ML estimates for known or invented materials

Formula & Space group & Theory & Predicted energy band gap [eV] \\
\hline
Ge(SO3)2 & No. 205 & ML-HSE06 & 5.17 \\
Na2Li2BaSb2 & No. 166 & ML-G0W0 with spin-orbit coupling & 1.45 \\
Ba2ScNbO6 & No. 225 & ML-GW (G0W0@r2SCAN) & 4.65 \\
Bi2CdVO6 & No. 11 & ML-HSE06 & 2.73 \\
SrLi2PbBr6 & No. 160 & ML-DD-RSH-CAM with spin-orbit coupling & 5.01 \\
ZrMg2Si2 & No. 164 & ML-HSE06 & 0.00 \\
TlPbBiCl6 & No. 147 & ML-HSE06 & 3.93 \\
ScBr3 & No. 12 & ML-HSE06 & 3.92 \\
Mg2VPd3In3 & Cc & ML-HSE06 & 0.00 \\
CaMg3Te4 & No. 121 & ML-HSE06 & 3.31 \\
Fe8IrPt7I42Br6 & No. 15 & ML-HSE06 & 0.80 \\
Li2CeF6 & P-31m & ML-HSE06 & 5.03 \\
Cs4HBr2Cl & No. 10 & ML-HSE06 & 4.30 \\
ThS2 & Pnma & ML-G0W0 with spin-orbit coupling & 1.91 \\
YCrB4 & No. 32 & ML-HSE06 & 0.34 \\
ZnPW2S5O5 & P4/n & ML-GW (G0W0@r2SCAN) & 2.84 \\